# Predictions of a model fitted to DFT for real and hypothetical materials (not calculations)

| formula | symmetry | case | functional | remark | result |
|---|---|---|---|---|---|
| amorphous La88Ge12 oxynitride with 50% N | - | - | ML-r2SCAN with HSE06's shift | a learned potential made the glass; this method failed a lab check | predicted optical band gap (Tauc) 2.71 eV |
| RaPd2O2 | Pnma | neutral vacancy on the Ra sublattice, Ra-rich limit | ML-DFT (r2SCAN) | - | E_form 5.88 eV |
| Ba2Re2Si2C | C2/m | (20-1)-oriented surface | ML-DFT (r2SCAN) | - | surface energy 0.85 J/m2 |
| K5Li5Zn5Se6S4 | I-4m2 | K on Li's site | ML-r2SCAN with HSE06 band edges | further charges may be stable | donor level (0/+) above E_v 0.30 eV |
| Ba5Sb4O15 | P-3m1 | Ba self-interstitial | ML-r2SCAN with HSE06 band edges | further charges may be stable | donor level (0/+) above E_v 2.87 eV |
| SnZrO3 | P32 | - | ML-hybrid DFT (HSE06) | - | high-frequency dielectric constant ε_∞ 4.71 |
| MgIn3GeN5 | Cmc21 | - | ML-DFT (r2SCAN) | - | B_0 147 GPa |
| Sr7Mg5Si8O28 | Cm | B-for-Si substitution | ML-r2SCAN with HSE06 band edges | further charges may be stable | acceptor ionization energy (-/0) 1.88 eV |
| TaNb2Se4S2 | P3m1 | - | ML-DFT (r2SCAN) | - | B_0 34.9 GPa |
| a-HfO2/Ir3In interface, with 4.5 interfacial O atoms per nm² | - | - | ML-DFT (r2SCAN) | a learned potential made the glass; this method failed a lab check | Φ_m,eff 5.15 eV |
| Al0.4375In0.5625P/GaP heterojunction, pseudomorphic on GaP(001) | - | - | ML-HSE06 with spin–orbit coupling | this method failed a lab check | E_v(In0.5625Al0.4375P) - E_v(GaP) -0.02 eV |
| BaCd2P2 | I4/mmm | (001) surface | ML-DFT (r2SCAN) | - | surface energy 0.59 J/m2 |
| KPbPAs4 | P21/c | Sr-for-Pb substitution, defect formation energy minimized over growth conditions | ML-r2SCAN with HSE06 band edges | further charges may be stable | E_form (E_F at midgap) 0.39 eV |
| YSAt | Pmmn | (001)-oriented surface | ML-r2SCAN+rVV10 | - | IP 6.47 eV |
| Ba2AcY3Ti2O12 | Cmcm | - | ML-DFT (r2SCAN) | - | predicted band-gap energy 3.14 eV |
| amorphous S0.81Ge0.1As0.09 | - | - | ML-r2SCAN+rVV10 | a learned potential made the glass | mass density ρ_m 2.43 g cm⁻³ |
| Cr2Ge2O7 | C2/m | (001) surface | ML-DFT (r2SCAN) | - | IP 6.38 eV |
| Lu6Al2C | Fm-3m | - | ML-r2SCAN+rVV10 | - | shear modulus 54 GPa |
| In0.6875Al0.0625Ga0.25As/In0.875Ga0.125As0.3125P0.6875 on InP(001) | - | - | ML-HSE06 with spin–orbit coupling | this method failed a lab check | E_v(In0.6875Al0.0625Ga0.25As) - E_v(In0.875Ga0.125As0.3125P0.6875) 0.28 eV |
| Mg2CdBi2 | P3m1 | - | ML-r2SCAN+rVV10 | - | plasma frequency 1.73 eV |
| K24Ir8O33 | Cmm2 | (110)-oriented surface | ML-DFT (r2SCAN) | - | surface energy 0.35 J/m2 |
| YZn2In2 | I4/mmm | (100) surface | ML-DFT (r2SCAN) | - | work function φ 4.12 eV |
| La2Hf7Ga2S | P21/m | (10-1)-oriented surface | ML-DFT (r2SCAN) | - | work function φ 3.19 eV |
| C7H7NO3S | P-1 | neutral vacancy on the O sublattice, O-rich limit | ML-hybrid DFT (HSE06) | - | E_form 1.66 eV |
| amorphous Te0.41Ge0.39In0.2 | - | - | ML-r2SCAN with HSE06's shift | a learned potential made the glass; this method failed a lab check | predicted optical band gap (Tauc) 0.27 eV |
| AgZn2GaS4 | I-42m | at 300 K | ML-DFT (r2SCAN) | - | isotope-pure lattice thermal conductivity (LTC) 4.8 W m-1 K-1 |
| Ga(010) on La-ended La2SiO5(010) (X1 oxyorthosilicate structure) | - | - | ML-r2SCAN+rVV10 with HSE06 band edges | - | n-type SBH 2.31 eV |
| BiIn2Se4 | P4/nnc | Ga-for-Se substitution, defect formation energy minimized over growth conditions | ML-r2SCAN+rVV10 with HSE06 band edges | further charges may be stable | E_form (E_F at midgap) 2.19 eV |
| CaCd3O4 | Cmmm | - | ML-hybrid DFT (HSE06) | - | predicted band-gap energy 1.56 eV |
| BaZr(BO3)2 | R-3c | (11-20)-oriented surface, from the bulk band edges | ML-hybrid DFT (HSE06) | - | IP 7.61 eV |
| Cu2Cd3SiS6 | C2 | - | ML-hybrid DFT (HSE06) | - | predicted band-gap energy 1.99 eV |
| BiCrAsBr6 | Amm2 | - | ML-hybrid DFT (HSE06) | - | predicted band-gap energy 1.78 eV |